Read every value below as a machine-learned estimate of what the stated method would give, not as a calculation or measurement. Some random noise has been added.

The ML-HSE06 result for the pairing energy for neutral pair from neutral constituents (positive = bound) of W replacing Si adjacent to Br replacing Si in zinc-blende Si0.5Ge0.5 (an ordered alloy) is 1.5 eV.
Our ML-HSE06 estimate of the complex binding energy (neutral defects, isolated defects minus complex) for a complex of antimony replacing silicon and a ruthenium interstitial (Sb<sub>Si</sub>–Ru<sub>i</sub>) in zincblende SiGe (atomically ordered alloy) is 0.16 eV.
Q: What is the ML-HSE06 E_b for neutral pair from neutral constituents (energy cost of separating the pair) for a Cd dopant on a Si site paired with a P dopant on a Si site in zinc-blende Si0.5Ge0.5 (long-range-ordered alloy)? A: about 1.2 eV.
The binding energy (positive if they attract) (between neutral defects) for a nearest-neighbor Na_Ge–Li_i pair in zinc-blende SiGe (chemically ordered alloy), according to ML-HSE06, is about 1.8 eV.
[ML-HSE06] The incremental binding energy (separate cluster and interstitial minus the combined complex, all neutral) for interstitial Cu trapped by the dopant-decorated vacancy SV in diamond cubic silicon (Fd-3m, no. 227) is 3.37 eV.
With the ML-HSE06 functional, the interstitial-to-cluster binding energy for a complex of one vacancy and two In on adjoining lattice sites in diamond-cubic Ge (Fd-3m) after capturing the Pt interstitial (remark: all defects neutral) works out to 2.9 eV.
For the binding energy of the complex (energy cost of separating the pair) for neutral pair from neutral constituents of the (V(Ge) + Fe(i)) complex in α-germanium, ML-HSE06 yields 3.3 eV.
The ML-HSE06 prediction for the binding energy of the added interstitial of the defect in diamond cubic Si (Fd-3m) made by adding the Ru_i defect to the vacancy-centred SV cluster (remark: all defects neutral) is about 3.5 eV.
If you need the binding energy (positive if they attract) (between neutral defects) for the zinc-hafnium pair (Zn_i–Hf_Ge) in zinc-blende Si0.5Ge0.5 (ordered alloy phase), ML-HSE06 gives 1.20 eV.
The incremental binding energy (separate cluster and interstitial minus the combined complex, all neutral) that ML-HSE06 assigns to Hf at an interstitial site held at a vacant site bordered by four C in substitutional positions in diamond-cubic Ge (Fd-3m) is 6.7 eV.
The ML-HSE06 prediction for the interstitial binding energy (relative to the existing neutral cluster and a distant neutral interstitial, positive if bound) of a monovacancy with two S substituted in its first shell in diamond-cubic Ge with one Zr atom in an interstitial position attached is about 2.9 eV.
The pairing energy for neutral defects (positive if bound) for a defect pair of a Zn substitutional on Si and a Pd substitutional on Ge in zincblende Si0.5Ge0.5 (F-43m, no. 216, compositionally ordered alloy), according to ML-HSE06, is about 0.65 eV.
